Surrogate-model predictions

Task: estimate the ML-r2SCAN+rVV10 result for orthorhombic Pd3Te2(010)/TiSi2(111) [Fddd].
Answer: work of separation 2.26 J/m²

Task: estimate the ML-r2SCAN+rVV10 result for L12 ScRh3(100)/tetragonal Mn2Au(001).
Answer: work of separation 4.2 J/m²

Task: estimate the ML-r2SCAN+rVV10 result for cubic ZrN(100)/rhombohedral Ni3Se2(01-12).
Answer: work of separation 1.17 J/m²

Q: What does ML-r2SCAN+rVV10 give for fcc Pd(110)/bcc Nb(100)?
A: The work of separation is 4.91 J/m².

Q: What does ML-r2SCAN+rVV10 give for tetragonal Sn(100)/orthorhombic LaInO3(100) (remark: this method failed a lab check: work of separation)?
A: The work of separation is 0.98 J/m².

Task: estimate the ML-r2SCAN+rVV10 result for trigonal NiTe2(0001)/fcc Rh(100).
Answer: work of separation 2.66 J/m²

Task: estimate the ML-r2SCAN+rVV10 result for tetragonal YSi2(103)/tetragonal FePt(101).
Answer: work of separation 2.99 J/m²

Task: estimate the ML-r2SCAN+rVV10 result for tetragonal CoPt(101)/L12 NbIr3(111).
Answer: work of separation 4.98 J/m²